A fitted model's guesses for real and hypothetical materials (not first-principles results).

Sr3Cr2MoO9 in P63/mmc by ML-r²SCAN+U -> vibrational free energy F_vib at T = 100 K 61.7 meV per atom
Cd2Pd3O8 in R-3m, rhombohedral, calculated at 300 K by ML-r2SCAN -> lattice thermal diffusivity α_L 6.0 mm²/s
Cu3Al4PS6 in P-1, triclinic, calculated at 300 K by ML-r²SCAN+rVV10 -> lattice thermal conductivity 5.0 W m⁻¹ K⁻¹